Machine-learning estimates (not calculations).

ML-r²SCAN+rVV10 gives bilayer Sr2CoO2Cl2 (remark: this method failed a lab check) a work of separation of 0.367 J/m². ML-r²SCAN predicts that a crystalline HfMoC2/a-HfSiO4 stack (remark: a learned potential made the glass) has a unrelaxed work of separation of 1.29 J/m². ML-GGA-PBEsol gives Y10Tl4C3 [I4/mmm] a shear modulus of 53 GPa. ML-r²SCAN gives Ca2Bi2O7 [P3121] an electronic permittivity of 4.97. ML-r²SCAN predicts that Mg4VPt5 [P4/mmm] has a shear modulus of 71 GPa. ML-HSE06+SOC gives the junction between In0.25Al0.125Ga0.625As and GaAs, strained to GaSb (110) (remark: this method failed a lab check) a hole barrier from the first layer into the second of -0.13 eV. ML-r²SCAN+rVV10 gives Bi2NbO5 [Immm] an estimated band gap of 0.00 eV. an ML model of a learned potential gives a-Si0.73Al0.17La0.1O1.87 a density of 2.69 g/cm³.